Machine-learning estimates, not calculations

At the estimated hybrid DFT (HSE06) level, aluminum-site germanium neighboring aluminum-site beryllium in alpha-Al2O3 shows an E_b (neutral pair from neutral constituents, positive means attraction) of 5.48 eV.
At the surrogate hybrid DFT (HSE06) level, yttrium-site tantalum neighboring yttrium-site beryllium in bixbyite Y2O3 shows an E_b (Be_{Y}^{-} + Ta_{Y}^{2+} → (Be_{Y}–Ta_{Y})^{+}, positive means attraction) of 0.98 eV.
According to surrogate hybrid DFT (HSE06), a carbon interstitial neighboring a substitutional tellurium impurity in diamond-cubic Ge has an E_b (Te_{Ge}^{2+} + C_{i}^{-} → (Te_{Ge}–C_{i})^{+}, positive means attraction) of 0.93 eV.
At the ML-hybrid DFT (HSE06) level, N on O's site next to interstitial Ni in wurtzite ZnO [P63mc] shows an E_b (N_{O}^{0} + Ni_{i}^{2+} → (N_{O}–Ni_{i})^{2+}, positive means attraction) of 0.49 eV.
At the ML-predicted hybrid DFT (HSE06) level, gallium-site tantalum neighboring gallium-site arsenic in wurtzite GaN [P6_3mc, hexagonal] shows an E_b (n-type limit, E_F = E_c, positive means attraction) of 0.86 eV.
According to surrogate hybrid DFT (HSE06), interstitial Be next to interstitial F in β-Ga2O3 [C2/m] has an E_b (Fermi level at the host's own trapped hole's level, positive means attraction) of -0.01 eV.
According to ML-hybrid DFT (HSE06), aluminum-site manganese neighboring an aluminum antisite on the nitrogen site in w-AlN has an E_b (E_F = E_v + E_g/2, positive means attraction) of 2.93 eV.
At the ML-estimated hybrid DFT (HSE06) level, germanium-site antimony neighboring germanium-site indium in rutile GeO2 shows an E_b (In_{Ge}^{0} + Sb_{Ge}^{+} → (In_{Ge}–Sb_{Ge})^{+}, positive means attraction) of 0.14 eV.
At the ML-hybrid DFT (HSE06) level, magnesium-site rhenium neighboring magnesium-site aluminum in periclase (MgO) shows an E_b (Al_{Mg}^{+} + Re_{Mg}^{+} → (Al_{Mg}–Re_{Mg})^{2+}, positive means attraction) of -0.29 eV.
At the estimated hybrid DFT (HSE06) level, Ga on C's site next to O on C's site in C [Fd-3m] shows an E_b (Ga_{C}^{-} + O_{C}^{0} → (Ga_{C}–O_{C})^{-}, positive means attraction) of 3.24 eV.
At the ML-predicted hybrid DFT (HSE06) level, a silicon vacancy neighboring silicon-site boron in beta-Si3N4 shows an E_b (B_{Si}^{0} + V_{Si}^{0} + h⁺ → (B_{Si}–V_{Si})^{+}, positive means attraction) of 1.69 eV.
According to ML-estimated hybrid DFT (HSE06), a lithium interstitial neighboring a hydrogen interstitial in cubic CdTe has an E_b (neutral pair from neutral constituents, positive means attraction) of 1.05 eV.